# A fitted model's guesses for known or invented materials (not calculations)

ML-r2SCAN run on a-Nb-S-Si-As (25 at.% S, 23 at.% Si and 4 at.% As, balance Nb) (remark: a learned potential made the glass) finished: static relative permittivity ε_r = 18
ML-r2SCAN run on KIO3 (P2/m) finished: hole effective mass = 1.6 m_e
ML-r2SCAN run on PbCuPd5Mg3 (C2/m), (001) facet finished: ΔE_ads(CH3) at the r²SCAN level = 0.9 eV
ML-r2SCAN run on NiCe3SiS7 (P63) finished: G = 36 GPa